Calculated results with some random noise added

crystal; system; method; remark; CBM-referenced depth of ε(0/-1) [eV]
monoclinic HfO2; single F interstitial immediately neighbouring the Sr_Hf substitutional defect; approximate HSE06; "Sr_Hf–F_i(0) can rearrange into a lower defect; the host may rearrange around Sr_Hf–F_i(0); Sr_Hf–F_i(-1) can rearrange into a lower defect; the host may rearrange around Sr_Hf–F_i(-1); Sr_Hf–F_i can rearrange into a lower defect"; 5.18